Machine-learning estimates, not calculations

ZrSiO4 in I41/amd, interstitial C atoms carrying total charge +4, zircon-type; estimated r2SCAN; rate-limiting migration barrier: 1.84 eV
zinc-blende BAs, Mn_i in charge state +1; surrogate HSE06; activation energy for migration: 2 eV